| Crystal | Theory | Remark | Work of separation [J/m^2] |
|---|---|---|---|
| B2 YAg (100)/tetragonal CdZnTe2 (100) [zincblende (110)] stack, coincidence cell 3 | ML-r2SCAN+rVV10 | this method failed a lab check | 1.89 |